Neural-network predictions for materials that may not exist.

We ran ML-r2SCAN on amorphous Al57Zr22Hf21 oxide (remark: a learned potential made the glass) and found that its εs is 14.2.

We ran ML-r2SCAN on a-Te52Si23Al16In9 (remark: a learned potential made the glass) and found that its εs is 13.7.

When amorphous Si53Al35Zn12 oxide is calculated with ML-r2SCAN (remark: a learned potential made the glass), the εs is 5.85.

We ran ML-r2SCAN on a-Si0.73B0.1Al0.1La0.07O0.97N0.6 (remark: a learned potential made the glass) and found that its εs is 7.26.

We ran ML-r2SCAN on a-Se50Si26As24 (remark: a learned potential made the glass) and found that its εs is 7.39.

When a-Al2O3-Ta2O5-MgO (19.8 mol% MgO and 18.9 mol% Ta2O5, balance Al2O3) is calculated with ML-r2SCAN (remark: a learned potential made the glass), the εs is 10.9.

When a-Ta2O5-Y2O3 (49 mol% Y2O3, balance Ta2O5) is calculated with ML-r2SCAN (remark: a learned potential made the glass), the εs is 19.3.

When a-Te68In22Ge10 is calculated with ML-r2SCAN (remark: a learned potential made the glass), the εs is 26.9.

We ran ML-r2SCAN on a-Sb32Ge26Se25Sc17 (remark: a learned potential made the glass) and found that its εs is 28.0.

We ran ML-r2SCAN on a-SnO2-GeO2-WO3 (40 mol% GeO2 and 12 mol% WO3, balance SnO2) (remark: a learned potential made the glass) and found that its εs is 11.0.

When amorphous W43Te57 is calculated with ML-r2SCAN (remark: a learned potential made the glass), the εs is 19.0.

We ran ML-r2SCAN on amorphous La48Ta35Lu17 oxide (remark: a learned potential made the glass) and found that its εs is 20.8.

We ran ML-r2SCAN on amorphous Si56La35Zr9 oxynitride with 43% N (remark: a learned potential made the glass) and found that its εs is 16.0.

When amorphous Si36Ta28Ti25Co11 oxide is calculated with ML-r2SCAN (remark: a learned potential made the glass), the εs is 11.2.

When amorphous P70As25Y5 oxide is calculated with ML-r2SCAN (remark: a learned potential made the glass), the εs is 6.44.

We ran ML-r2SCAN on a-TiO2-Y2O3-WO3-SiO2 (16.7 mol% WO3, 11.1 mol% Y2O3 and 3.3 mol% SiO2, balance TiO2) (remark: a learned potential made the glass) and found that its εs is 23.0.

When amorphous Lu2O3/TiO2-doped HfO2 (16.3 mol% Lu2O3 and 4.7 mol% TiO2) is calculated with ML-r2SCAN (remark: a learned potential made the glass), the εs is 18.2.

When amorphous Ta2O5-doped WO3 (6.4 mol% Ta2O5) is calculated with ML-r2SCAN (remark: a learned potential made the glass), the εs is 13.0.

We ran ML-r2SCAN on a-SiO2-CaO (26 mol% CaO, balance SiO2) (remark: a learned potential made the glass) and found that its εs is 6.16.

We ran ML-r2SCAN on a-Y2O3-B2O3-ZrO2 (33.9 mol% Y2O3 and 23.6 mol% B2O3, balance ZrO2) (remark: a learned potential made the glass) and found that its εs is 16.0.

We ran ML-r2SCAN on a-HfO2-ZrO2-Al2O3-TiO2 (33 mol% ZrO2, 13.2 mol% TiO2 and 9.9 mol% Al2O3, balance HfO2) (remark: a learned potential made the glass) and found that its εs is 19.5.

When a-MgO-CaO-SiO2 (42 mol% CaO and 10 mol% SiO2, balance MgO) is calculated with ML-r2SCAN (remark: a learned potential made the glass), the εs is 11.3.

When amorphous Si48Y27B25 oxide is calculated with ML-r2SCAN (remark: a learned potential made the glass), the εs is 7.31.

We ran ML-r2SCAN on a-Nb2O5-HfO2 (27.6 mol% HfO2, balance Nb2O5) (remark: a learned potential made the glass) and found that its εs is 22.2.